Properties predicted by machine learning for known or invented materials (not calculations):

At the ML-r2SCAN+rVV10 level, Li2BeS2 (No. 72) shows a predicted bandgap of 4.09 eV.

At the ML-r2SCAN+rVV10 with HSE06 band edges level, rhombohedral BaGeF6 (11-20) grown on orthorhombic Sr3As4 (110) shows a band offset VBM(BaGeF6) − VBM(Sr3As4) of -6.57 eV.